# Output of a DFT surrogate for possibly hypothetical materials (not first-principles results)

- Cr (110) on a MoN (0001) substrate: ML-r²SCAN+rVV10 (remark: this method failed a lab check) interfacial cleavage energy 4.6 J/m^2
- Ag(001) on TiC(110) (rock salt structure): ML-r²SCAN+rVV10 (remark: this method failed a lab check) interfacial cleavage energy 2.4 J/m^2
- Pb (001) on a Ta-terminated tungsten carbide-type TaN (0001) substrate: ML-r²SCAN+rVV10 (remark: this method failed a lab check) interfacial cleavage energy 2.7 J/m^2
- Re (0001) on a LaB6 (111) substrate: ML-r²SCAN+rVV10 (remark: this method failed a lab check) interfacial cleavage energy 2.9 J/m^2